# Learned estimates of DFT results for real and hypothetical materials (not calculations)

[ML-r²SCAN+U+rVV10] Lu4In6Ni5F40 (Cmc21): shear modulus = 35.2 GPa